At the ML-HSE06 hybrid DFT level, Tl2AsCl5 [Amm2] shows an estimated band-gap energy of 3.46 eV.
According to ML-r2SCAN meta-GGA, Co8Cr5ZrYB3 [#65] has a formation enthalpy of -0.13 eV per atom.
According to ML-r2SCAN+D3, amorphous Si11Sb8S81 (remark: a learned potential made the glass) has a formation energy per atom (ΔEf) of -0.19 eV per atom.
At the ML-r2SCAN+rVV10 level, UPt3Rb2S6 [#69] (remark: without LO-TO splitting) shows an ω_max(Γ) of 370 cm^-1.
At the ML-r2SCAN meta-GGA level, melt-quenched amorphous silicon aluminum oxynitride (Si0.7Al0.3O0.868N0.655) (remark: a learned potential made the glass) shows a static k value of 7.14.
According to ML-r2SCAN+rVV10, melt-quenched amorphous phosphorus indium silicon oxynitride (P0.38In0.34Si0.28O1.872N0.099) (remark: a learned potential made the glass) has a formation energy per atom (E_form) of -2.32 eV per atom.
According to ML-r2SCAN+rVV10, BiCd4BaTeP12 [#174] has a formation enthalpy of -0.25 eV per atom.
At the ML-r2SCAN+rVV10 with HSE06 band edges level, rock-salt KI (110)/orthorhombic YF3 (010) shows an Ev(film) - Ev(substrate) of 4.38 eV.